crystal  space group  system  theory  remark  result
AlAs0.8125Sb0.1875/InP on In0.232Ga0.768As(001)  -  -  ML-HSE06 with spin–orbit coupling  this method failed a lab check  valence band lineup (first layer measured from the second layer) 0.14 eV
Ba3Ca6Zn2CuO12  P2_1/c, #14  -  ML-r²SCAN  -  electron band mass 17.1 mₑ
Pm-3m BaMoO3(100) on R-3c Ba3W2O9(01-12)  -  -  ML-r²SCAN+rVV10 with HSE06 band edges  this method failed a lab check  electron Schottky barrier 0.96 eV
V(110) on a ReB2(10−10) (rhenium diboride type) substrate  -  -  ML-r²SCAN+rVV10  this method failed a lab check  ideal work of separation 6.00 J/m2
crystalline MoTa on top of HfO2  -  -  ML-r²SCAN  a learned potential made the glass; this method failed a lab check  effective workfunction Φ_eff 3.89 eV
Ta5GaGe2  I4/mcm, #140  -  ML-r²SCAN  -  estimated energy gap 0.00 eV
BaGe2NbN5  P212121  (010) surface  ML-r²SCAN  -  surface formation energy 1.30 J/m2
Sc4N2S3  Pnnm, #58  at 300 K  ML-r²SCAN  -  isotope-pure lattice thermal conductivity (LTC) 6.1 W m-1 K-1